These calculated values have been blurred a little, so none is exact

Formula  System  Method  Reaction energy gain for Al_Hf(-1) + Ti_Hf(-2) → Al_Hf–Ti_Hf(-3) [eV]
polar orthorhombic HfO2  Al-on-Hf substitution as a nearest neighbour of Ti on the Hf sublattice  approximate HSE06  -0.46